Estimates, from a fitted model

For each compound: ML-estimated hardness [GPa]; ML-estimated maximum zone-centre phonon frequency [cm⁻¹]; ML-estimated formation enthalpy [eV/atom]; ML-estimated thermal conductivity k [W/(m K)]; ML-estimated melting point [K]
TmAlO3, 12.4, 730, -3.8, 6.9, 2200
Zr$_3$VSb$_2$C$_2$, 6.5, 580, -0.8, 16, 2200
TbNi3C, 5.8, 592, -0.40, 13, 1500
Ni$_2$O$_6$ [P2$_1$/c], 9.1, 890, -0.46, 13, 850
Ba$_{2.26}$La$_{0.74}$Sn$_{0.67}$Sb$_{2.33}$Se$_8$, 1.30, 241, -1.2, 0.41, 1100
Ga$_{0.2}$In$_{0.8}$N, 8.8, 651, -0.20, 30, 1700
CaCu3Mo4O12, 9.5, 756, -1.9, 2.6, 1500
PtSn$_{0.85}$Sb$_{0.12}$Bi$_{0.034}$In$_{0.0011}$, 6.0, 204, -0.54, 18, 1300
Cu$_3$InO$_3$, 3.49, 640, -1.0, 2.4, 1300
SmEuCoS3, 2.86, 313, -1.8, 1.3, 1600
Hf$_{0.47}$Zr$_{0.53}$C$_{0.94}$, 25.0, 579, -1.1, 35, 3800
In$_2$PtS$_4$, 2.70, 363, -0.65, 2.8, 1300
Zn$_{0.94}$Cd$_{0.06}$Te, 1.15, 189, -0.59, 6.0, 1400
HgNi$_2$Se$_3$ [P$\bar{3}$m1], 1.67, 244, -0.32, 5.6, 1000
Nd$_9$H$_4$C$_7$O$_5$, 6.5, 1899, -1.7, 2.6, 1600
KMn$_2$O$_4$, 6.7, 715, -2.0, 3.2, 1600
Y$_2$Cu$_2$Bi$_4$O$_{11}$, 4.58, 655, -1.9, 1.9, 1400
DyFeB4, 19.1, 899, -0.62, 19, 2400
HfTiWC$_3$, 26.4, 707, -0.76, 17, 3100
Al$_8$SiGe$_2$C$_9$, 11.2, 898, -0.16, 11, 1900
P2S3, 0.53, 557, -0.25, 2.9, 580
Zn$_2$Co$_{21}$B$_{20}$, 16.4, 740, -0.31, 25, 1700
Ca$_3$Ge$_2$Pd$_3$, 4.16, 242, -0.8, 19, 1300
Nb$_{0.2}$V$_{0.8}$C, 31.4, 712, -0.59, 33, 3100
Ag$_{0.41}$Ge$_{0.59}$, 2.67, 210, 0.08, 21, 660
Mg3Cr, 1.30, 282, 0.08, 22, 1100
Rh$_{0.8}$Pt$_{0.2}$Sb$_{0.57}$Bi$_{1.35}$, 3.92, 210, -0.27, 2.9, 1100
ErBi$_2$Au, 1.43, 132, -0.56, 20, 1200
NbAl, 8.3, 377, -0.39, 32, 2100
Ga3S4, 4.25, 407, -1.0, 2.5, 1300
ScB$_{0.66}$Rh$_3$C$_{0.34}$, 8.7, 621, -0.73, 20, 1900
Pt0.96Pd0.04Sb0.57Bi1.35, 5.0, 169, -0.37, 1.8, 1100